Surrogate-model predictions

1. emplectite BiCuS2(001) with a hexagonal LiO(10-10) overlayer: ML-estimated r2SCAN+rVV10 work of interfacial separation 0.37 J/m^2
2. Fm-3m YH2(110) on P42/mnm RuO2(110): ML-estimated r2SCAN+rVV10 work of interfacial separation 3.86 J/m^2
3. cubic HfPdSn(110) with a MAX-phase Ti2AlN(0001) overlayer: ML-estimated r2SCAN+rVV10 (remark: this method failed a lab check: work of separation) work of interfacial separation 4.09 J/m^2
4. Pm-3m LaPb3(100) on Pm-3m HoRh(110): ML-estimated r2SCAN+rVV10 work of interfacial separation 1.9 J/m^2
5. trigonal V6C5(0001) with a tetragonal Pd4S(100) overlayer: ML-estimated r2SCAN+rVV10 work of interfacial separation 4.52 J/m^2
6. TiN(001) in contact with Al-ended Nb2AlC(0001) (211 MAX type): ML-estimated r2SCAN+rVV10 (remark: this method has passed no lab check, and failed one on pairs that react) work of separation (WoS) 1.69 J/m^2
7. hexagonal Ta2GaC(0001) with a cubic Ba3SnO(100) overlayer: ML-estimated r2SCAN+rVV10 work of interfacial separation 2.09 J/m^2
8. rhombohedral CuInO2(11-20) with a PbFCl-type LaSF(001) overlayer: ML-estimated r2SCAN+rVV10 work of interfacial separation 0.88 J/m^2